Machine-learning estimates, not calculations

We ran ML-HSE06 on the Zn_W substitutional defect paired with interstitial W at nearest-neighbour distance in bulk 2H-WS2 (remark: shallow levels aren't counted) and found that its transition level above valence band (+1/0) is 0.01 eV. We ran surrogate HSE06 on a V_Te vacancy beside Be in place of one Zn atom in ZnTe [F-43m] (remark: shallow levels aren't counted) and found that its transition level above valence band (+2/0) is 1.07 eV. When Ga on Si's site next to Pt on Si's site in 3C-SiC [F-43m] is calculated with ML-predicted HSE06 (remark: shallow levels aren't counted), the ε(-1/-2) − E_V is 1.6 eV. We ran ML-estimated HSE06 on Re on Ga's site next to interstitial Be in wurtzite GaN (remark: shallow levels aren't counted) and found that its +3/+2 level, VBM-referenced is 1.29 eV.